compound & symmetry & functional & remark & result \\
\hline
MnV2F12 & P2_1 & ML-r2SCAN+U & - & splitting between the lowest CB and the next like-spin CB 0.01 eV \\
BaCa4Mg7Sn4 & P6_3/mmc & ML-DFT (r2SCAN) & - & luminous transmittance T_lum for a 10 nm thin film 18.2 % \\
Be2PN3 & C2/c & ML-r2SCAN+SOC & - & spin-splitting energy ΔE (CB) 0.0 meV \\
δ-NbN (100)/MnPS3 (001) contact & - & ML-r2SCAN+rVV10 with HSE06 band edges & this method failed a lab check & Schottky barrier to the valence band 2.32 eV \\